These calculated values have been blurred a little, so none is exact

Crystal; System; Method; Remark; Result
bixbyite In2O3; substitutional silicon on the indium sublattice paired with tin at an indium site; approximate HSE06; -; binding energy evaluated at mid-gap -0.36 eV
monoclinic HfO2; S substituting for O and the S_O substitutional defect side by side; approximate HSE06; a level of S_O–S_O may be missing; binding energy (positive if they attract) (S_O(0) + S_O(+2) → S_O–S_O(+2)) 1.28 eV